Surrogate-model predictions

ML-predicted r2SCAN+rVV10 gives a Fm-3m NbC(100)/F-43m GaSb(100) stack (remark: this method failed a lab check: work of separation) a work of separation (WoS) of 1.13 J/m².
ML-predicted r2SCAN+rVV10 predicts that an Ia-3 Pr2O3(100)/Pna2_1 BiInO3(110) stack has a work of separation (WoS) of 1.98 J/m².